Estimated by a model fitted to DFT

Calculations on a film of I4/mcm Ta5Si3 (211) on I41md TaP (103) with estimated r2SCAN+rVV10 yield an ideal work of separation of 3.43 J/m².
Calculations on P-3m1 La2O2Se(01-11) on I4/mmm Ba2ZrO4(001) with estimated r2SCAN+rVV10 yield an ideal work of separation of 0.87 J/m².
Calculations on a film of Pmmn Ag3Sn (021) on Fm-3m Pt (110) with estimated r2SCAN+rVV10 yield an ideal work of separation of 3.3 J/m².
With estimated r2SCAN+rVV10, we obtain for a film of P42/mnm TaO2 (100) on P-3m1 Tm2O2S (0001) (remark: this method failed a lab check: work of separation) an ideal work of separation of 1.6 J/m².
With estimated r2SCAN+rVV10, we obtain for a film of Fm-3m K2S (110) on P4/nmm TmOI (001) an ideal work of separation of 0.24 J/m².
With estimated r2SCAN+rVV10, we obtain for a film of I4/mmm Sr2TiO4 (110) on I41/a SrMoO4 (101) an ideal work of separation of 1.06 J/m².
With estimated r2SCAN+rVV10, we obtain for a film of Fm-3m Ir (110) on Im-3m K (100) an ideal work of separation of 1.72 J/m².
With estimated r2SCAN+rVV10, we obtain for a film of Fd-3m PrPt2 (111) on Pm-3m HoTl (111) an ideal work of separation of 3.38 J/m².
Calculations on a film of P42/mnm V8N (100) on Im-3m Cs (110) with estimated r2SCAN+rVV10 yield an ideal work of separation of 0.84 J/m².
Calculations on a film of Pm-3m HfRu (111) on Fm-3m CaS (100) with estimated r2SCAN+rVV10 (remark: this method failed a lab check: work of separation) yield an ideal work of separation of 1.67 J/m².
Calculations on a film of P4/mmm TaRu (101) on Cmcm TiSi2 (021) with estimated r2SCAN+rVV10 yield an ideal work of separation of 3.86 J/m².
Calculations on a film of TiAl (101) on FeB-type TiB (210) with estimated r2SCAN+rVV10 (remark: this method has passed no lab check, and failed one on pairs that react) yield an ideal work of separation of 4.02 J/m².
Calculations on a film of P6/mmm LaGa2 (10-11) on P63/mmc La (0001) with estimated r2SCAN+rVV10 yield an ideal work of separation of 1.95 J/m².
With estimated r2SCAN+rVV10, we obtain for a film of P4/mbm Hf3Si2 (100) on Fm-3m PaAs (100) an ideal work of separation of 2.25 J/m².
Calculations on I-42m Cu2CdSiTe4(001) on F-43m CdSe(100) with estimated r2SCAN+rVV10 yield an ideal work of separation of 0.97 J/m².
Calculations on a film of P63/mmc Cd (10-10) on Pnma LaCrO3 (100) with estimated r2SCAN+rVV10 (remark: this method failed a lab check: work of separation) yield an ideal work of separation of 0.9 J/m².
Calculations on a film of Cmm2 V2MoO8 (010) on Pnma BaCu2Se2 (100) with estimated r2SCAN+rVV10 yield an ideal work of separation of 1.32 J/m².
Calculations on I4/m Hf5Te4(110) on R3m InSe(0001) with estimated r2SCAN+rVV10 (remark: this method failed a lab check: work of separation) yield an ideal work of separation of 0.51 J/m².
With estimated r2SCAN+rVV10, we obtain for a film of Fm-3m Pb (111) on P4/mbm V3B2 (100) an ideal work of separation of 2.48 J/m².
With estimated r2SCAN+rVV10, we obtain for Ir(001) on VSi2(0001) (C40 structure) (remark: this method has passed no lab check, and failed one on pairs that react) an ideal work of separation of 5.66 J/m².
Calculations on a film of P63mc ZnO (11-20) on P4/nmm TmOI (001) with estimated r2SCAN+rVV10 yield an ideal work of separation of 0.46 J/m².
With estimated r2SCAN+rVV10, we obtain for Fd-3m HfMo2(111) on Pnma GdAlO3(110) (remark: this method failed a lab check: work of separation) an ideal work of separation of 2.66 J/m².
With estimated r2SCAN+rVV10, we obtain for a film of Al (001) on CrB-type NbB (111) (remark: this method has passed no lab check, and failed one on pairs that react) an ideal work of separation of 3.49 J/m².
With estimated r2SCAN+rVV10, we obtain for a film of Fd-3m ZrMo2 (111) on Im-3m W (110) an ideal work of separation of 6.02 J/m².
With estimated r2SCAN+rVV10, we obtain for a film of P4/nmm InBi (001) on Immm Na2PtO2 (001) (remark: this method failed a lab check: work of separation) an ideal work of separation of 0.41 J/m².
With estimated r2SCAN+rVV10, we obtain for a film of I23 Bi12SiO20 (110) on Pca21 ZrO2 (110) an ideal work of separation of 1.72 J/m².
Calculations on a film of La (001) on CuAl2-type W2B (101) with estimated r2SCAN+rVV10 (remark: this method has passed no lab check, and failed one on pairs that react) yield an ideal work of separation of 3.4 J/m².
Calculations on a film of P63/mmc Zr3Al3C5 (0001) on R-3m LiPb (11-20) with estimated r2SCAN+rVV10 yield an ideal work of separation of 1.52 J/m².
With estimated r2SCAN+rVV10, we obtain for a film of Im-3m Mo (110) on R-3 MgTiO3 (01-12) (remark: this method failed a lab check: work of separation) an ideal work of separation of 1.99 J/m².
With estimated r2SCAN+rVV10, we obtain for a film of P63/mmc BaAgSb (10-10) on P41212 SiO2 (001) an ideal work of separation of 1.51 J/m².
Calculations on a film of Pmmn Cu3Al (001) on P63/mmc PtSn (10-10) with estimated r2SCAN+rVV10 yield an ideal work of separation of 1.82 J/m².
With estimated r2SCAN+rVV10, we obtain for P4/mmm BaNb4O6(001) on F-43m InP(100) (remark: this method failed a lab check: work of separation) an ideal work of separation of 1.38 J/m².